Formula	Symmetry	Theory	Largest spin moment within a sphere [μB]
LaIr2BC	Cmcm	ML-DFT (r2SCAN)	0.17